Output of a DFT surrogate for materials that may not exist (not simulated directly):

crystal	space group	functional	remark	result
SrSn₂	No. 164	ML-HSEsol	-	predicted energy gap 0.0 eV
Ba2ZnBi5	I4mm	ML-r2SCAN+rVV10	-	enthalpy of formation -0.5 eV/atom
P-3m1 PtSe2(0001) on P-421m BaTe3(100)	-	ML-r2SCAN+rVV10 with HSE06 band edges	this method failed a lab check	electron barrier height 0.5 eV
In₅C₃ (011) surface	No. 3	ML-DFT-r2SCAN	-	vacuum work function 3.9 eV